These calculated values have been blurred a little, so none is exact

[approximate hybrid DFT (HSE06)] zinc-blende SiGe, F interstitial next to a B dopant on a Ge site, ordered arrangement of the alloy atoms (remark: B_Ge–F_i can rearrange into a lower defect; F_i can rearrange into a lower defect): pair binding energy for (B_Ge-Fᵢ)²⁻ from B_Ge⁻ + Fᵢ⁻ (positive if bound) = -0.29 eV
[approximate hybrid DFT (HSE06)] Se1 Zn1, Se vacancy next to an Al dopant on a Zn site: pair binding energy for (Al_Zn-V_Se)⁺ from Al_Zn⁺ + V_Se⁰ (positive if bound) = -0.31 eV
[approximate hybrid DFT (HSE06)] wurtzite GaN (P63mc), Cd on Ga's site next to Zn on Ga's site: pair binding energy for neutral defects (positive if bound) = 0.52 eV
[approximate hybrid DFT (HSE06)] In1 P1, P vacancy next to a Zn dopant on an In site: pair binding energy for (Zn_In-V_P)⁰ from Zn_In⁻ + V_P⁺ (positive if bound) = 1.21 eV
[approximate hybrid DFT (HSE06)] 3C-SiC (F-43m), N on C's site next to O on C's site: pair binding energy for (N_C-O_C)⁺ from N_C⁺ + O_C⁰ (positive if bound) = -0.16 eV
[approximate hybrid DFT (HSE06)] Al1 N1, S dopant on a N site next to a Li dopant on an Al site: pair binding energy for (Li_Al-S_N)⁺ from Li_Al⁰ + S_N⁺ (positive if bound) = 0.85 eV
[approximate hybrid DFT (HSE06)] HfO2 (Pca21), C on O's site next to Y on Hf's site: pair binding energy for neutral defects (positive if bound) = 2.93 eV
[approximate hybrid DFT (HSE06)] α-Al₂O₃, Ti dopant on an Al site next to a C dopant on an O site: pair binding energy for (C_O-Ti_Al)³⁺ from C_O²⁺ + Ti_Al⁺ (positive if bound) = -0.23 eV
[approximate hybrid DFT (HSE06)] C (Fd3̄m, no. 227), substitutional O atom next to a substitutional Mg atom: pair binding energy for neutral defects (positive if bound) = 5.69 eV
[approximate hybrid DFT (HSE06)] hexagonal La2O3 (P-3m1), Sr on La's site next to Sr on La's site (remark: the host may rearrange around Sr_La–Sr_La(+1); a lower state of Sr_La–Sr_La(+1) may be missing; the host may rearrange around Sr_La(+1)): pair binding energy for Fermi level at the host's own trapped hole's level (positive if bound) = 1.63 eV
[approximate hybrid DFT (HSE06)] Si, substitutional In atom next to a substitutional B atom: pair binding energy for E_F at the CBM (positive if bound) = -0.19 eV
[approximate hybrid DFT (HSE06)] Mg1 O1, O vacancy next to a Mg vacancy: pair binding energy for (V_Mg-V_O)⁺ from V_Mg⁻ + V_O²⁺ (positive if bound) = 1.66 eV
[approximate hybrid DFT (HSE06)] Hf1 O4 Zr1 (Pc, no. 7), Zr vacancy next to an O vacancy, ordered arrangement of the alloy atoms (remark: v_Zr can rearrange into a lower defect): pair binding energy for (V_O-V_Zr)²⁻ from V_O²⁺ + V_Zr⁴⁻ (positive if bound) = 2.84 eV
[approximate hybrid DFT (HSE06)] Ca1 F2 (Fm3̄m, no. 225), F vacancy next to a Ca vacancy (remark: the host may rearrange around v_Ca(0)): pair binding energy for neutral defects (positive if bound) = 6.85 eV
[approximate hybrid DFT (HSE06)] O1 Zn1, Li dopant on a Zn site next to a F dopant on an O site (remark: a level of Li_Zn(0) may be missing; Li_Zn probably holds its hole too weakly here): pair binding energy for neutral defects (positive if bound) = 3.36 eV
[approximate hybrid DFT (HSE06)] 2H-WSe₂, W vacancy next to a P dopant on a Se site (remark: P_Se–v_W can rearrange into a lower defect): pair binding energy for E_F at midgap (positive if bound) = 0.37 eV
[approximate hybrid DFT (HSE06)] zinc-blende AlAs (F-43m), Si on Al's site next to a vacancy of Al (remark: Si_Al–v_Al can rearrange into a lower defect; v_Al can rearrange into a lower defect): pair binding energy for (Si_Al-V_Al)⁻ from Si_Al⁺ + V_Al²⁻ (positive if bound) = 0.3 eV
[approximate hybrid DFT (HSE06)] Ga1 Sb1, Sb vacancy next to a Ga vacancy (remark: v_Sb can rearrange into a lower defect): pair binding energy for neutral defects (positive if bound) = 2.26 eV
[approximate hybrid DFT (HSE06)] bixbyite Sc₂O₃, Mg dopant on a Sc site next to an Al dopant on a Sc site (remark: the host may rearrange around Al_Sc–Mg_Sc(+2); the host may rearrange around Mg_Sc(+1)): pair binding energy for (Al_Sc-Mg_Sc)²⁺ from Al_Sc⁺ + Mg_Sc⁺ (positive if bound) = 0.75 eV
[approximate hybrid DFT (HSE06)] As1 Ga1, Te dopant on an As site next to an As-on-Ga antisite defect: pair binding energy for (As_Ga-Te_As)⁰ from As_Ga⁰ + Te_As⁺ + e⁻ (positive if bound) = 0.77 eV
[approximate hybrid DFT (HSE06)] diamond-cubic Ge (Fd-3m), Sb on Ge's site next to Si on Ge's site: pair binding energy for E_F at the VBM (positive if bound) = 0.14 eV
[approximate hybrid DFT (HSE06)] monoclinic ZrO2 (P21/c), Al on Zr's site next to Ca on Zr's site (remark: the host may rearrange around Al_Zr–Ca_Zr(0); the host may rearrange around Ca_Zr(0)): pair binding energy for neutral defects (positive if bound) = 1.49 eV
[approximate hybrid DFT (HSE06)] β-Si₃N₄, Si-on-N antisite defect next to a Hf dopant on a Si site: pair binding energy for neutral defects (positive if bound) = 0.49 eV
[approximate hybrid DFT (HSE06)] wurtzite BeO (P6₃mc, no. 186), F dopant on an O site next to a F dopant on an O site: pair binding energy for E_F at midgap (positive if bound) = -0.88 eV